trigonal PbAlPO5 in P31 / ML-r²SCAN / Debye temperature from the first moment of the phonon density of states 881 K
K6P2O5(AsO4)2 in C2/c / ML-r2SCAN shifted to the HSE06 gap / n(0) 1.56
rhombohedral C11H12FN3O in R3m / ML-r2SCAN+rVV10 / incompressibility K 14 GPa
CaLa2ReB2 in P21 / ML-r²SCAN / bulk/shear modulus ratio 2.1
MgZr9ZnNi2Pb2O24 in Cm / ML-r2SCAN+U / Curie–Weiss θ -13 K
tetragonal LiMg2AlSe4 in I-42m / ML-r2SCAN+rVV10 and r2SCAN / (e_31,f²/ε)_max 1.0 GPa
(110) monoclinic Ca2ZnSiSe2O2 surface in C2, from the bulk band edges / ML-HSE06 / conduction band minimum below the vacuum level 2.3 eV
monoclinic Y3Cu3As2P3Se3S3 in P21/c / ML-r2SCAN+rVV10 / E(VB) − E(VB−1) 0.02 eV
hexagonal Pt2Si3(0001)/trigonal Ta2C(01-11) stack / ML-r2SCAN+rVV10 / Φ(Pt2Si3) − Φ(Ta2C) -0.1 eV
orthorhombic RhIr2Pt in Pmm2 / ML-r²SCAN / energy of cohesion 6.3 eV/atom
CaLa2Po4 in P2/m / ML-r2SCAN+rVV10 shifted to the HSE06 gap / Δn at 589 nm 0.5
orthorhombic Ti2B in Pbcn / ML-r²SCAN / energy of cohesion 5.7 eV/atom
monoclinic Pr2UN3 in C2/m / ML-r2SCAN+rVV10 (remark: 4f moments left out) / magnetic polarization J 0.00 T
VPO5 in P212121 / ML-HSE06, of the electrons alone, at long wavelengths / optical refractive index 2.0
monoclinic CaMgPtS3 in C2/m / ML-r²SCAN / largest gap in the vibrational density of states (VDOS) 6 cm-1
triclinic V6InO17 in P1 / ML-r2SCAN+rVV10 and r2SCAN / maximum polar-mode LO frequency ω_LO 1063 cm-1
tetragonal O2Pd3ZnGa4 in P-4m2 / ML-r²SCAN / absorption cross section per unit volume of a small sphere in water from 700 to 1350 nm 5.6 μm²/μm³
tetragonal Tl2CuWO6 in I4/m / ML-r2SCAN+U / E-modulus 110 GPa
triclinic LiCuMgSiS4 in P1 / ML-HSE06 / total magnetic moment per atom 0.00 Bohr magnetons per atom
tetragonal Sr7Nb2Fe2Ni4Pd4 in P-42m / ML-r²SCAN / d(log moment)/d(log volume) 0.6
monoclinic BaSnGeO5 in C2/c / ML-r²SCAN / below-bandgap Fresnel reflectance 0.09
tetragonal Cs8Nb6O19 in I4/m, T/K = 300 / ML-r²SCAN / lattice contribution to the thermal conductivity 0.6 W m⁻¹ K⁻¹
LiCa2IO6 in P21/c / ML-r²SCAN / vib. free energy (600 K) -41 meV atom⁻¹
hexagonal Cr4GaFe5SN3 in P-6m2 / ML-r²SCAN / interband part of Im ε(ω) at a photon energy of 1.5 eV 26
orthorhombic Ba2ZnSn3 in Pmm2 / ML-r²SCAN / ρλ 32 ×10⁻¹⁶ Ω m²
K2Rb7U4I3Br21 in R3 / ML-r2SCAN+U / magnetic polarization J 0.03 T
hexagonal Nd3AgGeO7 in P63 / ML-r2SCAN+rVV10 (remark: 4f levels left out) / band-gap shift per unit pressure 13 meV/GPa
orthorhombic PrLuH2O4 in Cmc21 / ML-r2SCAN+U+rVV10 shifted to the HSE06 gap / index of refraction n for 589 nm light 1.9
a-Sn0.54N0.34H0.12 (mass density 2.024 g cm⁻³) / ML-r2SCAN+rVV10 (remark: a learned potential made the glass; the potential biases the coordination) / average coordination number 4
hexagonal RuZn2Ga in P63/mmc / ML-r²SCAN / optical dielectric constant (imaginary part, 633 nm) 13
trigonal CrSe2 in P-3m1 / ML-optB86b-vdW / FM stabilisation energy against the most favourable competing order 17 meV per magnetic atom
hexagonal Ti6AlIn7Pd4Pt2 in P-6 / ML-r²SCAN / reflectivity for light of wavelength 450 nm 49 %